# Values estimated by a neural network for real and hypothetical materials (not calculations)

[an ML model of the study of adsorption in HSE06 (starting from r²SCAN's structures)] Pt5Au4 in I4/mmm, (100) surface: ΔE_S* (HSE06) = -1.31 eV
[ML-r²SCAN+rVV10 with HSE06 band edges] Cu(001) in contact with In₂O₃(110) (bixbyite structure): Ec − EF at the interface = -0.06 eV
[ML-r²SCAN+rVV10] Pm-3m NdZn(110) on P-421m AgYTe2(100), fit 2 (remark: this method failed a lab check): work of separation W_sep = 1.37 J/m²
[ML-r²SCAN+rVV10] Pt(111) (Fm-3m) on top of PrMg₂(111) (Fd-3m), coincidence cell 3 (remark: this method failed a lab check): work of separation W_sep = 4.29 J/m²
[ML-r2SCAN] K₂MgB₄N₄H₂₀ in I4₁/a: ΔHf = -0.40 eV/atom
[ML-r2SCAN] NbTaP2 in R3m: Drude plasma energy ħΩ_p = 1.61 eV
[ML-r²SCAN+rVV10 with HSE06 band edges] Rh₂O₃(010) (Pbcn)/ZrCoBi(100) (F-43m) heterointerface: valence band offset (Rh₂O₃ relative to ZrCoBi) = -0.58 eV
[ML-r²SCAN with hybrid band edges] Ga₀.₈In₀.₂O₁.₂₉N₀.₁₄/monolayer MoS₂ (remark: a learned potential made the glass; this method failed a lab check): conduction band offset (Ga₀.₈In₀.₂O₁.₂₉N₀.₁₄ relative to MoS₂) = -0.21 eV
[ML-r2SCAN] Zr in P6/mmm, Al at infinite dilution: solution energy relative to the elemental solute = -0.75 eV
[ML-r²SCAN+rVV10] Y₀.₅₅Zr₀.₁₇Nb₀.₁₆Ti₀.₁₂O₁.₈₀₅ glass (remark: a learned potential made the glass): ρ = 5.12 g/cm^3
[ML-r²SCAN+rVV10] Cu₂ZnSnTe₂Se₂ in C2, neutral missing Te atom, Te-rich regime: defect formation energy = 1.71 eV
[ML-r²SCAN+rVV10] TiSe₂–monolayer HfSe₂ interface: work per unit area to rigidly separate the interface = 0.25 J/m²
[ML-HSE06] Ca₂Sn₃C₂O₁₂ (013) in Pnma, from the bulk band edges: IP = 8.01 eV
[ML-r2SCAN] GaN(000-1)–TiTe interface: γ_int = -0.86 J/m²
[ML-r2SCAN] Pd₇WO₉ in P-62m: mean linear CTE at 300 K = 5.0 10⁻⁶/K
[ML-r²SCAN+rVV10 with HSE06 band edges] NiSi₂(111)–monolayer arsenene interface (remark: this method failed a lab check): Ec − EF at the interface = 0.75 eV
[ML-r2SCAN] MoNi₆N in R-3: bulk elastic modulus = 236 GPa
[ML-r²SCANh] B₈SbAs₇ in F-43m: εs = 9.3
[ML-HSEsol] Gd₂Zr₂O₅Se₂ in Pbcn: ΔHf = -3.23 eV/atom
[ML-r²SCAN+U] EuCaCrF₇ in Pna2₁: shear modulus μ = 28.9 GPa
[ML-r²SCAN+rVV10 with HSE06 band edges] RbLuO₂(10-14) (R-3m)/Si₃Ge(110) (P-4m2) [diamond structure (100)] heterointerface: valence band offset (RbLuO₂ relative to Si₃Ge) = -3.14 eV
[ML-r²SCAN with HSE06 band edges] Si(111)–LaS interface (remark: this method failed a lab check): Ec − EF at the interface = 0.58 eV
[ML-r²SCAN0] Y8In3CoCu16O38 in P-1: εs = 14.6
[ML-r2SCAN] KLaCd₂Te₄ in P-3m1: isotopically pure average lattice thermal conductivity at 300 K (r2SCAN, BTE) = 1.42 W/m·K